Machine-learning estimates, not calculations

monoclinic HfO2 (P21/c), P on O's site next to interstitial Co / ML-estimated DFT-HSE06 (remark: shallow levels aren't counted) / transition level below conduction band (+8/+7): 5 eV
ZrO2 (P21/c), Te migration by the interstitial mechanism, monoclinic, charge +2 / ML-DFT-r2SCAN / migration barrier: 2.2 eV
HfZrO4 (Pc), interstitial Mn next to interstitial Zr, an ordered alloy / surrogate DFT-HSE06 / binding energy (positive if they attract) (Fermi level at mid-gap): 0.02 eV
cubic yttrium oxide (Ia-3), C interstitial paired with P at the O position / ML-DFT-HSE06 / binding energy (positive if they attract) (P_O(+1) + C_i(+2) → P_O–C_i(+3)): 3.01 eV
beta-silicon nitride, Nb at the Si position paired with Na at the Si position / ML-DFT-HSE06 (remark: shallow levels aren't counted) / transition level below conduction band (-1/-2): 3.77 eV
zinc blende Si0.5Ge0.5, Sc at the Ge position paired with Na at the Si position, long-range-ordered alloy / ML-estimated DFT-HSE06 / binding energy (positive if they attract) (Na_Si(+1) + Sc_Ge(-1) + h⁺ → Na_Si–Sc_Ge(+1)): 1.01 eV
sapphire (alumina), O vacancy paired with Sc at the Al position / ML-estimated DFT-HSE06 (remark: shallow levels aren't counted) / transition level above valence band (-2/-3): 7.9 eV
rhombohedral lanthanum aluminate (R-3c), W at the La position paired with P at the La position / ML-estimated DFT-HSE06 / binding energy (positive if they attract) (between neutral defects): 1.22 eV
3C-silicon carbide (F-43m), migration of the Sn_Si–V_Si pair, q=0 / ML-predicted DFT-r2SCAN / migration barrier: 5.51 eV
bixbyite In2O3 (Ia-3), Y on In's site next to interstitial Mn / estimated DFT-HSE06 / binding energy (positive if they attract) (Fermi level at the host's own trapped hole's level): -0.48 eV
α-quartz SiO2 (P3221), vacancy of Si next to interstitial H / surrogate DFT-HSE06 / binding energy (positive if they attract) (v_Si(-3) + H_i(+1) → v_Si–H_i(-2)): 5.19 eV
zinc blende gallium antimonide (F-43m), Ni interstitial paired with a F interstitial / ML-predicted DFT-HSE06 (remark: shallow levels aren't counted) / transition level above valence band (+1/-1): 0.06 eV
beta-gallium oxide, Li at the Ga position paired with Cd at the Ga position / ML-estimated DFT-HSE06 / binding energy (positive if they attract) (Cd_Ga(-1) + Li_Ga(-2) → Cd_Ga–Li_Ga(-3)): -0.78 eV
wurtzite gallium nitride (P63mc), Co interstitial paired with Te at the N position / estimated DFT-HSE06 / binding energy (positive if they attract) (Te_N(+1) + Co_i(+1) → Te_N–Co_i(+2)): -0.34 eV
diamond-cubic carbon (Fd-3m), B_i migration, q=-2 / estimated DFT-r2SCAN / migration barrier: 2.92 eV
wurtzite beryllium oxide (P63mc), migration of the Cu_Be–V_Be pair, q=-3 / ML-estimated DFT-HSE06 / migration barrier: 1.78 eV
zinc blende gallium phosphide, Ni at the Ga position paired with F at the P position / ML-predicted DFT-HSE06 / binding energy (positive if they attract) (Fermi level at mid-gap): 1.25 eV
cubic MgO (magnesium oxide) (Fm-3m), F interstitial paired with Ca at the Mg position / ML-DFT-HSE06 / binding energy (positive if they attract) (Ca_Mg(0) + F_i(-1) → Ca_Mg–F_i(-1)): 0.43 eV
wurtzite zinc oxide (P63mc), vanadium interstitial paired with an O vacancy / estimated DFT-HSE06 (remark: shallow levels aren't counted) / transition level above valence band (+2/+1): 1.87 eV
ZnSe (F-43m), Al migration by the interstitial mechanism, zinc-blende, charge -1 / estimated DFT-r2SCAN / migration barrier: 0.97 eV
zinc-blende GaAs (F-43m), Sr on Ga's site next to interstitial Li / estimated DFT-HSE06 / binding energy (positive if they attract) (Sr_Ga(-1) + Li_i(+1) → Sr_Ga–Li_i(0)): 0.49 eV
zinc blende ZnS, Fe interstitial paired with a S vacancy / surrogate DFT-HSE06 / binding energy (positive if they attract) (v_S(+1) + Fe_i(+1) → v_S–Fe_i(+2)): 0.91 eV
2H-tungsten disulfide (P63/mmc), Cu interstitial paired with Nb at the W position / ML-predicted DFT-HSE06 / binding energy (positive if they attract) (Nb_W(-1) + Cu_i(+1) → Nb_W–Cu_i(0)): 0.64 eV
orthorhombic Si2N2O (disilicon dinitride oxide) (Cmc21), interstitial Si paired with interstitial O / surrogate DFT-HSE06 / binding energy (positive if they attract) (O_i(-2) + Si_i(+1) → O_i–Si_i(-1)): 2.96 eV
monoclinic InGaZnO4 (IGZO) (P2/m), W at the In position paired with F at the O position, long-range-ordered alloy / ML-predicted DFT-HSE06 / binding energy (positive if they attract) (F_O(+1) + W_In(+2) → F_O–W_In(+3)): -0.61 eV
diamond-cubic germanium, O interstitial paired with a C interstitial / ML-DFT-HSE06 / binding energy (positive if they attract) (Fermi level at the conduction band's bottom): 1.18 eV
wurtzite aluminum nitride (P63mc), N vacancy paired with Mn at the Al position / estimated DFT-HSE06 / binding energy (positive if they attract) (Mn_Al(+1) + v_N(+2) → Mn_Al–v_N(+3)): 0.35 eV
rutile titanium dioxide (P42/mnm), Y_i migration, q=+3 / ML-DFT-r2SCAN / migration barrier: 1.45 eV
rutile germanium dioxide (P42/mnm), vanadium interstitial paired with As at the Ge position / estimated DFT-HSE06 (remark: shallow levels aren't counted) / transition level above valence band (+3/+2): 1.99 eV
tetragonal tin monoxide (P4/nmm), Pd_i migration, q=+1 / ML-DFT-r2SCAN / migration barrier: 0.58 eV
diamond cubic silicon, Fe interstitial paired with a Fe interstitial / ML-predicted DFT-HSE06 (remark: shallow levels aren't counted) / transition level above valence band (+1/0): 0.73 eV